Mg4In7 (C2/m) was studied in ML-DFT (r2SCAN), where its density of electronic states at εF equals 0.389 per eV per atom.
Within ML-DFT (r2SCAN), Ca2Y2Mg3 (Cmmm) is found to have a density of electronic states at εF of 0.81 per eV per atom.
La10Au3V8O10 (I4/m) was studied in ML-DFT (r2SCAN), where its density of electronic states at εF equals 0.312 per eV per atom.
La6Te9Pd10 (C2/m) was studied in ML-DFT (r2SCAN), where its density of electronic states at εF equals 0.201 per eV per atom.